# Output of a DFT surrogate for materials that may not exist

When cubic Y3ScO6(111) (Ia-3) is calculated with ML-DFT-r2SCAN, the valence band maximum below the vacuum level is 5.8 eV. When a (110)-oriented surface of cubic Li(As4O6)(BF4) (F-43m) is calculated with ML-DFT-r2SCAN, the valence band maximum below the vacuum level is 7.3 eV. When triclinic Hf4Ti2Nb3N9O6(001) (P-1) is calculated with ML-DFT-r2SCAN, the valence band maximum below the vacuum level is 6.5 eV. When orthorhombic Na3CrO4(110) (Pmn21) is calculated with ML-DFT-r2SCAN, the valence band maximum below the vacuum level is 2.2 eV. When trigonal Cs2CI(10-11) (P31) is calculated with ML-r2SCAN+rVV10, the valence band maximum below the vacuum level is 3.8 eV. When trigonal RaCaOsO6(2-1-14) (P312) is calculated with ML-r2SCAN+U, the valence band maximum below the vacuum level is 5.8 eV. We ran ML-r2SCAN+rVV10 on monoclinic BiCuMo2O8(11-1) (C2/m) and found that its valence band maximum below the vacuum level is 6.0 eV. When monoclinic Mg8In7Al8SbO32(021) (C2/m) is calculated with ML-DFT-r2SCAN, the valence band maximum below the vacuum level is 5.0 eV. We ran ML-DFT-r2SCAN on orthorhombic GeO2(211) (Pbca) and found that its valence band maximum below the vacuum level is 8.2 eV. We ran ML-r2SCAN+rVV10 on trigonal Mg5ZnSb2As2(11-20) (P3m1) and found that its valence band maximum below the vacuum level is 4.4 eV. We ran ML-DFT-r2SCAN on orthorhombic BaSr2MnGe2O6(110) (Fdd2) and found that its valence band maximum below the vacuum level is 3.5 eV. When monoclinic Rb3KTl2F6(100) (C2/m) is calculated with ML-DFT-r2SCAN, the valence band maximum below the vacuum level is 5.4 eV.